Q: What does ML-DFT (r2SCAN) give for the (3 1 0) surface of monoclinic CoMnYSi2 (space group No. 12)?
A: The E_surf is 1.66 J m-2.

Task: estimate the ML-DFT (r2SCAN) result for the (0 0 1) surface of tetragonal VNbZrN (space group No. 129).
Answer: E_surf 1.74 J m-2

Q: What does ML-r2SCAN+rVV10 give for the (0 1 1) surface of orthorhombic MnCs2S2 (space group No. 71)?
A: The E_surf is 0.30 J m-2.

Q: What does ML-DFT (r2SCAN) give for the (0 0 1) surface of orthorhombic Si4C3NF (space group No. 62)?
A: The E_surf is 0.06 J m-2.